Surrogate-model predictions

## TaGe2 (10-10) [P6222]/Ga2AsP (100) [P-4m2] [zincblende (110)]
estimated r²SCAN+rVV10 results
remark: this method failed a lab check: work of separation
work of separation W_sep: 1.64 J/m2

## Fd-3m LaNi2(111) on Fm-3m TbTe(100)
estimated r²SCAN+rVV10 results
work of separation W_sep: 1.39 J/m2

## Mg (0001) [P63/mmc]/Cu2WS4 (001) [I-42m]
estimated r²SCAN+rVV10 results
remark: this method failed a lab check: work of separation
work of separation W_sep: 0.46 J/m2

## Ir (100) [Fm-3m]/Ba2SnO4 (001) [I4/mmm]
estimated r²SCAN+rVV10 results
remark: this method failed a lab check: work of separation
work of separation W_sep: 1.01 J/m2

## VNi3 (112) [I4/mmm]/VTc (110) [Pm-3m]
estimated r²SCAN+rVV10 results
work of separation W_sep: 5.38 J/m2

## PtCoO2 (01-12) [R-3m]/AlN (10-10) [P63mc]
estimated r²SCAN+rVV10 results
remark: this method failed a lab check: work of separation
work of separation W_sep: 1.91 J/m2

## YB12 (110) [Fm-3m]/HfSi (110) [Pnma]
estimated r²SCAN+rVV10 results
work of separation W_sep: 3.98 J/m2

## ScSi (010) [Cmcm]/Mg2Sn (111) [Fm-3m]
estimated r²SCAN+rVV10 results
remark: this method failed a lab check: work of separation
work of separation W_sep: 1.44 J/m2

## Ta5Ge3 (110) [I4/mcm]/SrH2 (100) [Pnma]
estimated r²SCAN+rVV10 results
remark: this method failed a lab check: work of separation
work of separation W_sep: 2.06 J/m2

## ThIr5 (10-10) [P6/mmm]/Ga (100) [Cmce]
estimated r²SCAN+rVV10 results
work of separation W_sep: 3.35 J/m2

## Zr5Te4 (110) [I4/m]/ZrIr3 (100) [Pm-3m]
estimated r²SCAN+rVV10 results
work of separation W_sep: 2.76 J/m2

## Ir (111) on a scheelite-structured LiYF4 (101) substrate
estimated r²SCAN+rVV10 results
remark: this method failed a lab check: a work of adhesion's change between two substrates
work of separation W_sep: 0.56 J/m2

## HfB2 (0001) [P6/mmm]/InSe (0001) [P63/mmc]
estimated r²SCAN+rVV10 results
remark: this method failed a lab check: work of separation
work of separation W_sep: 2.26 J/m2

## SrPd2 (110) [Fd-3m]/SrNbO3 (101) [Pnma]
estimated r²SCAN+rVV10 results
work of separation W_sep: 1.63 J/m2

## CuZn (110) on a wurtzite-structured BeO (10−10) substrate
estimated r²SCAN+rVV10 results
remark: this method failed a lab check: a work of adhesion's change between two substrates
work of separation W_sep: 0.66 J/m2

## Ta2GaC (0001) [P63/mmc]/ZnSb (010) [Pbca]
estimated r²SCAN+rVV10 results
remark: this method failed a lab check: work of separation
work of separation W_sep: 2.68 J/m2

## RhSi (100) [P213]/LaBi (100) [Fm-3m]
estimated r²SCAN+rVV10 results
work of separation W_sep: 1.97 J/m2

## WB (001) [I41/amd]/Ti2AlC (0001) [P63/mmc]
estimated r²SCAN+rVV10 results
work of separation W_sep: 5.43 J/m2

## PbI2 (0001) [P63mc] [4H polytype]/CuInS2 (110) [I-42d]
estimated r²SCAN+rVV10 results
work of separation W_sep: 0.23 J/m2

## Fd-3m YPt2(110) on P-43m Cu3TaSe4(110)
estimated r²SCAN+rVV10 results
remark: this method failed a lab check: work of separation
work of separation W_sep: 1.55 J/m2

## YPt3 (111) [Pm-3m]/LaCuO2 (01-12) [R-3m]
estimated r²SCAN+rVV10 results
remark: this method failed a lab check: work of separation
work of separation W_sep: 1.46 J/m2

## P4/mmm TaRu(101) on Cmcm CaTi2O4(021)
estimated r²SCAN+rVV10 results
work of separation W_sep: 3.54 J/m2

## Fm-3m DyH2(111) on Fm-3m La(100)
estimated r²SCAN+rVV10 results
work of separation W_sep: 1.42 J/m2

## Bi4O7 (010) [P-1]/RbLaSe2 (0001) [R-3m]
estimated r²SCAN+rVV10 results
work of separation W_sep: 0.78 J/m2